Surrogate-model predictions

[ML-HSE06] diamond cubic Si (space group Fd-3m), V_Si-Co_i pair (remark: shallow levels aren't counted): thermodynamic +1/0 level above the valence band = 0.13 eV
[ML-predicted HSE06] diamond (C), Sc on C's site next to Se on C's site (remark: shallow levels aren't counted): +1/0 level, VBM-referenced = 3.96 eV
[ML-predicted HSE06] θ-Al2O3, single Mg atom replacing Al next to Mg on the Al sublattice (remark: shallow levels aren't counted): E(+1/0) − E_VBM = 0.22 eV
[estimated HSE06] monoclinic HfO2, La_Hf-Te_O complex (remark: shallow levels aren't counted): energy of the +5/+3 transition above the valence band top = 1.06 eV
[estimated HSE06] beta-Si3N4, first-neighbour pair formed by the B-on-Si substitution and one Zr atom in place of a host Si atom (remark: shallow levels aren't counted): ε(0/-1) above the valence band maximum = 0.91 eV
[ML-estimated HSE06] wurtzite AlN, single Nb atom replacing Al adjacent to O occupying one N site (remark: shallow levels aren't counted): thermodynamic charge transition level (+3/+2) from the valence band = 2.08 eV
[ML-predicted HSE06] monoclinic ZrO2 (space group P21/c), complex of silver on the zirconium site and a magnesium atom occupying a zirconium site (remark: shallow levels aren't counted): transition level for -3/-4 relative to the VBM = 2.34 eV
[surrogate HSE06] HfZrO4 (space group Pc), empty Zr lattice site directly beside Y occupying one Hf site, an ordered alloy (remark: shallow levels aren't counted): transition level for -3/-5 relative to the VBM = 2.19 eV
[estimated HSE06] zinc-blende InP, As on In's site next to Cd on In's site (remark: shallow levels aren't counted): position of the 0/-1 level above the VBM = 1.18 eV
[surrogate HSE06] hexagonal GaN, substitutional Cl on the N sublattice next to a missing Ga atom (remark: shallow levels aren't counted): transition level for +2/+1 relative to the VBM = 0.46 eV
[estimated HSE06] alpha-quartz SiO2 (space group P3221), As on Si's site next to interstitial Na (remark: shallow levels aren't counted): ε(0/-2) referenced to the valence band edge = 7.19 eV